Estimates, from a fitted model

Each compound, then its ML-estimated static dielectric constant
Zr3Mn2F20 is 6.6
Y12TiO20 is 15
Se₅As₂ is 12
Ba2EuPO6 is 18
P₂S₃ (P1̄, #2) is 7.3
ClPd is 8
Na0.57Ag1.43MoO4 is 9
CeNb₃SiBi₃O₁₆ is 56
RbBiO₁₂I₄ is 15
SrBiO(VO₄) is 16
SnGe₃O₈ is 14
SrBe₂As₂O₈ is 8
Rb₂Nb₂Zn₃O₉ is 10
La₂MgGeO₆ is 22
Cs2PdBr4 is 4.7
Ge₂SN₂ is 9
CrGaO3 is 16
Ba₃HoNb₃H₂O₁₃ is 33
RhGaO₃ (Pnma, #62) is 14
B₄InNd₃O₁₂ is 13
Be₀.₂₈Mg₀.₇₂O is 10
BO is 3.8
K₄H₃₀Se₁.₂₅S₀.₇₅O₂₃ is 5.4
PdRh₃O₉F₁₂ is 5.9